ML-r²SCAN predicts that Mg4Y3W2 (space group C2/m) has a ρ0λ product of 23.9 ×10⁻¹⁶ Ω m². ML-r²SCAN predicts that Mn5Cu8P6Ir6Au10 (space group P4/nmm) has a ρ0λ product of 22.8 ×10⁻¹⁶ Ω m². ML-r²SCAN predicts that calcium lanthanum ruthenium germanide (CaLaRu2Ge2) (space group Cmcm, no. 63) has a ρ0λ product of 24.8 ×10⁻¹⁶ Ω m². ML-r²SCAN gives copper indium oxide (Cu6In2O) (space group Fm-3m, no. 225) a ρ0λ product of 11.4 ×10⁻¹⁶ Ω m². ML-r²SCAN predicts that Ti2PdZn6 (space group Cmmm) has a ρ0λ product of 19.2 ×10⁻¹⁶ Ω m². ML-r²SCAN gives Sc6RhGa5 (space group Cmmm) a ρ0λ product of 30.6 ×10⁻¹⁶ Ω m². ML-r²SCAN gives PdZn3Al intermetallic (space group Cmcm, no. 63) a ρ0λ product of 14.2 ×10⁻¹⁶ Ω m². ML-r²SCAN predicts that Nb3O4S4Ta3 (space group P4/mmm, no. 123) has a ρ0λ product of 23.6 ×10⁻¹⁶ Ω m². ML-r²SCAN predicts that Sc4NiAg2Al intermetallic (space group R-3m, no. 166) has a ρ0λ product of 13.1 ×10⁻¹⁶ Ω m². ML-r²SCAN+rVV10 gives NiAu2Sb6 (space group P-31m) a ρ0λ product of 17.2 ×10⁻¹⁶ Ω m². ML-r²SCAN gives As21Hf4P2Pd36Pr6 (space group P4/mmm, no. 123) a ρ0λ product of 26.6 ×10⁻¹⁶ Ω m². ML-r²SCAN gives CuPSr2Te6 (space group R-3m, no. 166) a ρ0λ product of 27.0 ×10⁻¹⁶ Ω m². ML-r²SCAN gives CeIr3 intermetallic (space group Pm-3m, no. 221) a ρ0λ product of 9.8 ×10⁻¹⁶ Ω m². ML-r²SCAN predicts that V3NiIr2 intermetallic (space group C2/m, no. 12) has a ρ0λ product of 13.2 ×10⁻¹⁶ Ω m². ML-r²SCAN gives Zr2AuSb3 (space group P-4m2) a ρ0λ product of 18.6 ×10⁻¹⁶ Ω m². ML-r²SCAN predicts that Sc5SnBi4 intermetallic (space group I4/m, no. 87) has a ρ0λ product of 34.9 ×10⁻¹⁶ Ω m².